1. BiAgPd6 [P4/mmm, no. 123]: ML-r2SCAN meta-GGA elastic constant (C13) 139 GPa
2. MoMg2Hf4O11 [I41/amd, no. 141]: ML-r2SCAN meta-GGA elastic constant (C13) 126 GPa
3. ZrPr2O5 [Amm2, no. 38]: ML-r2SCAN meta-GGA elastic constant (C13) 96 GPa
4. MnIn4CaS8 [R3m, no. 160]: ML-r2SCAN+rVV10 elastic constant (C13) 49 GPa
5. CaBiO2F [P21/m]: ML-r2SCAN meta-GGA elastic constant (C13) 30 GPa
6. ZrZnLi2Sb8O16 [C222, no. 21]: ML-r2SCAN+rVV10 elastic constant (C13) 28 GPa
7. Eu2CN2F2 [C2/m, no. 12]: ML-r2SCAN meta-GGA elastic constant (C13) 49 GPa
8. TiCu5Ga4 [P4/mmm]: ML-r2SCAN meta-GGA elastic constant (C13) 121 GPa
9. C14H24Br3AlN4 [P-1, no. 2]: ML-r2SCAN+rVV10 elastic constant (C13) 7 GPa
10. Tl4CaRb2K2Br4Cl6 [P-1, no. 2]: ML-r2SCAN+rVV10 elastic constant (C13) 15 GPa
11. HfCu4Au4F24 [I422]: ML-r2SCAN+U elastic constant (C13) 37 GPa
12. La2Ge3O8P2 [Pnnm]: ML-r2SCAN meta-GGA elastic constant (C13) 36 GPa